Machine-learning estimates, not calculations

Task: estimate the estimated HSE result for a defect pair of Hf substituting for Ga and a vanadium interstitial in zinc-blende gallium monoarsenide (F-43m).
Answer: pair binding energy ((Hf_{Ga}–vanadium_{i})^{2+} formed from Hf_{Ga}^{+} + vanadium_{i}^{+}, positive = bound) -0.07 eV

Q: What does ML-estimated HSE give for the Mg–N complex (Mg_{C}–N_{C}) in 4H-carborundum (remark: shallow levels aren't counted)?
A: The ε(2+/+) − E_v is 0.52 eV.

Task: estimate the ML-predicted HSE result for Ba on Al's site next to Nb on Al's site in α-Al2O3 (R-3c) (remark: shallow levels aren't counted).
Answer: ε(2-/3-) − E_v 8.01 eV

Task: estimate the estimated HSE result for Zn on Ge's site next to interstitial Ni in diamond-cubic Ge (Fd-3m).
Answer: pair binding energy (E_F at midgap, positive = bound) 0.32 eV

Q: What does ML-HSE give for the In–Y complex (In_{Hf}–Y_{Hf}) in baddeleyite-type hafnium(IV) oxide?
A: The pair binding energy (E_F at midgap, positive = bound) is -0.15 eV.

Q: What does ML-HSE give for the C–Cl complex (C_{i}–Cl_{i}) in cubic diamond (carbon)?
A: The pair binding energy ((C_{i}–Cl_{i})^{-} formed from C_{i}^{-} + Cl_{i}^{0}, positive = bound) is 4.84 eV.

Task: estimate the ML-predicted HSE result for the B–Ga complex (B_{Si}–Ga_{Si}) in diamond cubic elemental silicon (Fd-3m).
Answer: pair binding energy ((B_{Si}–Ga_{Si})^{2-} formed from B_{Si}^{-} + Ga_{Si}^{-}, positive = bound) -0.45 eV

Task: estimate the estimated HSE result for the Ga–O complex (Ga_{O}–O_{i}) in wurtzite beryllium monoxide (remark: shallow levels aren't counted).
Answer: ε(+/0) − E_v 4.11 eV

Task: estimate the ML-HSE result for a defect pair of a Be interstitial and a vanadium interstitial in monoclinic zirconium(IV) oxide (P2_1/c).
Answer: pair binding energy (E_F at the CBM, positive = bound) 0.6 eV

Task: estimate the estimated HSE result for the F–Mg complex (F_{O}–Mg_{Sn}) in rutile tin(IV) oxide (P4_2/mnm).
Answer: pair binding energy ((F_{O}–Mg_{Sn})^{+} formed from F_{O}^{+} + Mg_{Sn}^{0}, positive = bound) 0.86 eV

Q: What does surrogate HSE give for B migration by the interstitial mechanism in GaP (F-43m) (zinc-blende, charge +3)?
A: The migration barrier is 1.12 eV.

Task: estimate the ML-predicted HSE result for the In–vacancy complex (In_{Hf}–V_{O}) in ordered Hf0.5Zr0.5O2 (Pc) (alloy in an ordered configuration).
Answer: pair binding energy (E_F at the CBM, positive = bound) 0.94 eV

Q: What does ML-estimated HSE give for interstitial Cr next to interstitial Cr in BN (F-43m) (remark: shallow levels aren't counted)?
A: The ε(2+/+) − E_v is 3.03 eV.

Q: What does surrogate HSE give for Br on O's site next to interstitial Ga in beta-Ga2O3 (C2/m) (remark: shallow levels aren't counted)?
A: The ε(4+/2+) − E_v is 3.25 eV.

Task: estimate the surrogate HSE result for Mo on In's site next to interstitial H in bixbyite In2O3 (Ia-3).
Answer: pair binding energy ((Mo_{In}–H_{i})^{2+} formed from Mo_{In}^{+} + H_{i}^{+}, positive = bound) -0.3 eV

Q: What does ML-HSE give for the La–P complex (La_{Si}–P_{Si}) in β-trisilicon tetranitride (P6_3/m) (remark: shallow levels aren't counted)?
A: The ε(0/2-) − E_v is 4.42 eV.

Q: What does ML-predicted HSE give for the Cu–N complex (Cu_{Ti}–N_{i}) in anatase titanium(IV) oxide (I4_1/amd)?
A: The pair binding energy ((Cu_{Ti}–N_{i})^{-} formed from Cu_{Ti}^{3-} + N_{i}^{2+}, positive = bound) is 1.43 eV.

Task: estimate the ML-estimated HSE result for the N–Na complex (N_{O}–Na_{Si}) in α-quartz silicon(IV) oxide (P3_221) (remark: shallow levels aren't counted).
Answer: ε(3-/4-) − E_v 5.87 eV

Q: What does surrogate r²SCAN give for Zr diffusing interstitially in bulk 2H-tungsten(IV) selenide (q = +2)?
A: The migration barrier is 1.74 eV.

Task: estimate the ML-HSE result for the Mg–P complex (Mg_{Ge}–P_{Ge}) in α-quartz germanium(IV) oxide (P3_121).
Answer: pair binding energy (Fermi level at the host's own trapped hole's level, positive = bound) -0.14 eV

Q: What does estimated HSE give for the Al–Ga complex (Al_{Ge}–Ga_{Si}) in zinc-blende Si0.5Ge0.5 (alloy in an ordered configuration)?
A: The pair binding energy (neutral defects, positive = bound) is -0.06 eV.

Q: What does ML-HSE give for Hf on Ga's site next to Lu on Ga's site in CuAu-I ordered InGaAs2 (P-4m2) (an ordered alloy)?
A: The pair binding energy ((Hf_{Ga}–Lu_{Ga})^{+} formed from Hf_{Ga}^{+} + Lu_{Ga}^{0}, positive = bound) is 0.03 eV.

Task: estimate the ML-HSE result for Mg on Ga's site next to W on Ga's site in wurtzite GaN (P63mc).
Answer: pair binding energy (neutral defects, positive = bound) 3.34 eV

Task: estimate the ML-r²SCAN result for vanadium diffusing interstitially in zinc-blende gallium(III) antimonide (q = +3).
Answer: migration barrier 1.15 eV

Q: What does surrogate HSE give for the Mn–Ni complex (Mn_{i}–Ni_{i}) in cubic indium monophosphide (F-43m)?
A: The pair binding energy ((Mn_{i}–Ni_{i})^{+} formed from Mn_{i}^{+} + Ni_{i}^{0}, positive = bound) is 0.35 eV.

Task: estimate the ML-estimated r²SCAN result for V_{Ti}-mediated Cd_{Ti} diffusion in rock-salt titanium(III) nitride.
Answer: migration barrier 3.5 eV

Q: What does estimated r²SCAN give for Co diffusing interstitially in orthorhombic yttrium(III) fluoride (q = +1)?
A: The migration barrier is 1.39 eV.

Task: estimate the surrogate HSE result for the Cl–Nb complex (Cl_{As}–Nb_{B}) in cubic boron monoarsenide (F-43m).
Answer: pair binding energy ((Cl_{As}–Nb_{B})^{2+} formed from Cl_{As}^{+} + Nb_{B}^{+}, positive = bound) 0.72 eV

Q: What does ML-HSE give for the Ag–Ga complex (Ag_{Si}–Ga_{O}) in zircon-type hafnium(IV) silicate (remark: shallow levels aren't counted)?
A: The E_c − ε(2+/+) is 4.7 eV.

Task: estimate the ML-HSE result for Te diffusing interstitially in wurtzite aluminium nitride (q = +1).
Answer: migration barrier 1.53 eV

Q: What does ML-predicted HSE give for Ti diffusing interstitially in rock-salt magnesium monoxide (q = 0)?
A: The migration barrier is 1.03 eV.